Estimated by a model fitted to DFT

ML-estimated r2SCAN+rVV10 run on I4/mmm TiH2(101) on Cmce P(010) (remark: this method failed a lab check: work of separation) finished: work of separation per unit area = 0.74 J/m^2
ML-estimated r2SCAN+rVV10 run on Al3Sc(111) on GeO2(0001) (quartz structure) (remark: this method failed a lab check: a work of adhesion's change between two substrates) finished: interface separation energy = 0.58 J/m^2
ML-estimated r2SCAN+rVV10 run on La(111) deposited on LiYF4(112) (remark: this method failed a lab check: a work of adhesion's change between two substrates) finished: interface separation energy = 0.71 J/m^2
ML-estimated r2SCAN+rVV10 run on cubic BP(110) deposited on orthorhombic SrCaSi(100) finished: work of separation per unit area = 1.11 J/m^2
ML-estimated r2SCAN+rVV10 run on SnSe(100) [Pnma] deposited on β-Zr2N2S(0001) finished: work of separation per unit area = 0.55 J/m^2
ML-estimated r2SCAN+rVV10 run on orthorhombic PdGe(111) deposited on rhombohedral SrCN2(11-20) (remark: this method failed a lab check: work of separation) finished: work of separation per unit area = 0.95 J/m^2
ML-estimated r2SCAN+rVV10 run on hexagonal TaB2(0001) deposited on cubic BP(111)A (remark: this method failed a lab check: work of separation) finished: work of separation per unit area = 4.58 J/m^2
ML-estimated r2SCAN+rVV10 run on R-3m LiPb(10-11) on Fm-3m Cu(100) finished: work of separation per unit area = 2.01 J/m^2